Predictions of a model fitted to DFT for possibly hypothetical materials (not calculations)

formula	space group	system	method	remark	result
monoclinic calcium tin hafnium oxide (CaSnHfO<sub>5</sub>)	#15	-	ML-r2SCAN+U shifted to the HSE06 gap	-	efficiency of an ideal solar cell 0.5 μm thick by direct absorption 0.0 %
orthorhombic Hf<sub>2</sub>ZrFe intermetallic	#63	-	ML-DFT-r2SCAN	-	vibrational free energy (200 K) -6.6 meV/atom
rhombohedral thallium zinc cobalt sulfide (TlZn<sub>8</sub>Co<sub>15</sub>S<sub>32</sub>)	#166	-	ML-DFT-r2SCAN	-	volume 16.1 Å³ per atom
Ba2Mg2SbAsF2	P4mm	-	ML-DFT-r2SCAN	-	longitudinal sound speed 4.22 km/s
trigonal Ti<sub>7</sub>Mn<sub>8</sub>Nb<sub>2</sub>W intermetallic	#156	-	ML-DFT-r2SCAN	-	size of the spin polarisation at Fermi level 1.9 %
orthorhombic magnesium thallium oxide (Mg<sub>2</sub>Tl<sub>2</sub>O<sub>3</sub>)	#43	-	ML-DFT-HSE06	-	volume 17.1 Å³ per atom
Sr8Fe3Pt7Rh6	P1	-	ML-DFT-r2SCAN	-	Poisson ratio 0.325
monoclinic GeSSe	#14	nitrogen incorporated on the sulfur sublattice (NS), in the growth that favours it most	ML-r2SCAN+rVV10 with HSE06 band edges	further charges may be stable	formation energy with Fermi level at valence band top (charge -1) 4.00 eV
trigonal strontium magnesium silver sulfide (SrMgAg<sub>4</sub>S<sub>4</sub>)	#164	-	ML-DFT-r2SCAN	-	vibrational free energy (100 K) 18.4 meV/atom
Lu<sub>3</sub>Si<sub>5</sub> on top of AlN(000-1)	-	-	ML-r2SCAN with HSE06 band edges	this method failed a lab check	hole barrier 3.71 eV
hexagonal AsCo<sub>2</sub>Te	#187	-	ML-DFT-r2SCAN	-	transverse sound speed 2.53 km/s
monoclinic BrTe	#14	-	ML-DFT-r2SCAN	-	electron polaron binding 25 meV
triclinic Ca<sub>2</sub>InO<sub>6</sub>Sb	#1	-	ML-DFT-r2SCAN	-	hole mass (along c) 3.5 m_e
tetragonal tantalum copper silicide (Ta<sub>3</sub>Cu<sub>4</sub>Si<sub>6</sub>)	#139	-	ML-DFT-r2SCAN	-	absorption of a small sphere in water (400 to 700 nm) 11.5 μm²/μm³
trigonal Zr<sub>2</sub>Mg intermetallic	#164	-	ML-DFT-PBEsol	-	Young's modulus 88 GPa
triclinic BaCaCd<sub>3</sub>LiO<sub>10</sub>	#1	-	ML-DFT-r2SCAN	-	gap slope with pressure -10 meV/GPa
monoclinic ZnCu<sub>15</sub>Sn<sub>5</sub>Pt intermetallic	#12	-	ML-DFT-r2SCAN	-	longitudinal sound speed 4.35 km/s
Li4Ga3AlGe4	I-42m	at 300 K	ML-DFT-r2SCAN	-	four phonon percent of heat carrying phonons scattering 7.1
rhombohedral SrIrZn<sub>2</sub> intermetallic	#160	-	ML-DFT-r2SCAN	-	universal anisotropy index 1.93
trigonal calcium gallium tin hydride (CaGaSnH)	#156	at 300 K	ML-DFT-r2SCAN	-	median lifetime (heat carriers) 12.2 ps
monoclinic Cl<sub>2</sub>HgO<sub>6</sub>	#4	-	ML-r2SCAN+rVV10 and r2SCAN	-	hole polaron binding 239 meV
trigonal rubidium titanium oxide (RbTi<sub>2</sub>O<sub>3</sub>)	#164	-	ML-DFT-r2SCAN	-	Young's modulus 196 GPa
orthorhombic thulium hafnium fluoride (TmHf<sub>2</sub>F<sub>11</sub>)	#72	-	ML-DFT-r2SCAN	-	minimum lattice thermal conductivity 1.08 W/(m K)
tetragonal magnesium tantalum iron boride (Mg<sub>2</sub>TaFe<sub>5</sub>B<sub>2</sub>)	#127	-	ML-DFT-r2SCAN	-	largest spin moment within a sphere 2.21 μB
tetragonal Cl<sub>2</sub>Cu<sub>2</sub>O<sub>5</sub>Si<sub>2</sub>	#81	-	ML-DFT-r2SCAN	-	zero point energy 76 meV/atom
monoclinic Ba<sub>8</sub>Pt<sub>2</sub>Y<sub>3</sub> intermetallic	#12	-	ML-DFT-r2SCAN	-	rms Fermi velocity 2.03 ×10⁵ m/s
triclinic H<sub>26</sub>N<sub>2</sub>O<sub>10</sub>Ti<sub>12</sub>	#2	-	ML-r2SCAN+rVV10	-	Young's modulus 85 GPa
orthorhombic BCCl<sub>2</sub>NSr<sub>3</sub>	#62	-	ML-DFT-r2SCAN	-	electron density of states mass 0.77 m_e
rhombohedral radium platinum fluoride (RaPtF)	#166	-	ML-DFT-r2SCAN	-	vibrational free energy (50 K) 22.8 meV/atom
Y6Sn16Ge7	Fm-3m	-	ML-DFT-r2SCAN	-	states at Fermi level 0.390 per eV per atom
orthorhombic CuO<sub>4</sub>Se	#16	at 300 K	ML-DFT-r2SCAN	-	frequency below which heat is carried (50%) 49.8 cm-1
rhombohedral strontium calcium vanadium oxide (Sr<sub>2</sub>CaV<sub>2</sub>O<sub>8</sub>)	#166	-	ML-DFT-r2SCAN	-	predicted gap slope with log volume -1.18 eV